Calculated results with some random noise added

Cd substituting for Ga next to P replacing a N atom in wurtzite GaN (P63mc) was studied in approximate HSE06 (remark: Cd_Ga–P_N can rearrange into a lower defect), where its binding energy (positive if they attract) (between neutral defects) equals 0.76 eV.
A carbon atom occupying an oxygen site paired with nitrogen in place of one oxygen atom in α-quartz SiO2 was studied in approximate HSE06 (remark: C_O–N_O(-1) has rearranged away from the named sites; C_O–N_O(-1) may not be converged), where its binding energy of the -1 complex equals 1.15 eV.
The first-neighbour pair formed by an extra Co atom between lattice sites and In substituting for Si in diamond cubic Si (Fd-3m) was studied in approximate HSE06, where its binding energy in the neutral charge state equals 1.66 eV.
Ga on Al's site next to Zn on Al's site in α-Al2O3 was studied in approximate HSE06, where its binding energy (positive if they attract) (Fermi level at the valence band's top) equals 0.14 eV.
Within approximate HSE06, O in place of one C atom paired with a V_Si vacancy in 4H-SiC (remark: v_Si can rearrange into a lower defect) is found to have an energy gain upon O_C(0) + v_Si(-1) → O_C–v_Si(-1) of 5.44 eV.
The first-neighbour pair formed by an empty O lattice site and Ti on the Hf sublattice in monoclinic HfO2 (P21/c) was studied in approximate HSE06, where its energy gain upon Ti_Hf(0) + v_O(+2) → Ti_Hf–v_O(+2) equals 0.18 eV.
Within approximate HSE06, one Y atom in place of a host La atom as a nearest neighbour of the Y-on-La substitution in hexagonal La2O3 is found to have a binding energy for Y_La(0) + Y_La(0) → Y_La–Y_La(0) of -0.32 eV.
Within approximate HSE06, C on O's site next to Ca on Ga's site in monoclinic Ga2O3 is found to have an association energy for C_O(-1) + Ca_Ga(-1) → C_O–Ca_Ga(-2) of -1.12 eV.
Ga at a Hf site next to a N_O substitution in HfZrO4 (Pc) (an ordered alloy) was studied in approximate HSE06, where its binding energy (positive if they attract) (between neutral defects) equals 1.48 eV.
A single O vacancy immediately neighbouring the Ti_Hf substitutional defect in hafnon (HfSiO4) was studied in approximate HSE06, where its fixed-charge binding energy (q = 0) equals 0.72 eV.